Machine-learning estimates, not calculations

Crystal	Method	Remark	Work of separation [J/m²]
LuMg (100)/SrHfO₃ (010) junction	surrogate r2SCAN+rVV10	this method failed a lab check: work of separation	1.9
tetragonal MoO₂ (101)/Ba₅Ta₄O₁₅ (0001) junction	surrogate r2SCAN+rVV10	this method failed a lab check: work of separation	0.7